Estimates from a network trained on simulations for known or invented materials.

At the ML-r²SCAN+rVV10 level, amorphous Ge14Se54Ti32 (remark: a learned potential made the glass) shows a mean coordination number ⟨r⟩ of 4.7.

At the ML-r²SCAN+rVV10 level, melt-quenched amorphous silicon-phosphorus-tellurium-selenium (7 at.% Si, 3 at.% P, 10 at.% Te and 80 at.% Se) (remark: a learned potential made the glass) shows a mean coordination number ⟨r⟩ of 2.2.

At the ML-r²SCAN+rVV10 level, melt-quenched amorphous niobium-carbon-nitrogen-hydrogen (21 at.% Nb, 24 at.% C, 12 at.% N and 43 at.% H, 1.943 g/cm3) (remark: a learned potential made the glass; the potential biases the coordination) shows a mean coordination number ⟨r⟩ of 4.2.

According to ML-r²SCAN+rVV10, melt-quenched amorphous silicon-tellurium-selenium (17 at.% Si, 14 at.% Te and 69 at.% Se) (remark: a learned potential made the glass) has a mean coordination number ⟨r⟩ of 2.4.

According to ML-r²SCAN+rVV10, melt-quenched amorphous zinc-germanium-selenium (16 at.% Zn, 48 at.% Ge and 36 at.% Se) (remark: a learned potential made the glass) has a mean coordination number ⟨r⟩ of 3.6.

At the ML-r2SCAN level, amorphous cobalt-zirconium-chromium-aluminum (46 at.% Co, 26 at.% Zr, 20 at.% Cr and 8 at.% Al) (remark: a learned potential made the glass) shows a mean coordination number ⟨r⟩ of 12.3.

At the ML-r²SCAN+rVV10 level, amorphous Zr54H21C18N7 at 2.464 g/cm³ (remark: a learned potential made the glass; the potential biases the coordination) shows a mean coordination number ⟨r⟩ of 7.0.

According to ML-r²SCAN+rVV10, melt-quenched amorphous silicon-nitrogen-oxygen (72 at.% Si, 22 at.% N and 6 at.% O, 2.381 g/cm3) (remark: a learned potential made the glass; the potential biases the coordination) has a mean coordination number ⟨r⟩ of 3.6.

According to ML-r²SCAN+rVV10, melt-quenched amorphous germanium-tellurium-selenium-sulfur (13 at.% Ge, 23 at.% Te, 39 at.% Se and 25 at.% S) (remark: a learned potential made the glass) has a mean coordination number ⟨r⟩ of 2.3.

At the ML-r2SCAN level, melt-quenched amorphous zirconium-boron (48 at.% Zr and 52 at.% B) (remark: a learned potential made the glass) shows a mean coordination number ⟨r⟩ of 10.7.

According to ML-r²SCAN+rVV10, amorphous Ge80C10H10 at 2.505 g/cm³ (remark: a learned potential made the glass; the potential biases the coordination) has a mean coordination number ⟨r⟩ of 3.9.

At the ML-r²SCAN+rVV10 level, melt-quenched amorphous SiC:H (20 at.% Si, 74 at.% C and 6 at.% H, 2.242 g/cm3) (remark: a learned potential made the glass; the potential biases the coordination) shows a mean coordination number ⟨r⟩ of 3.4.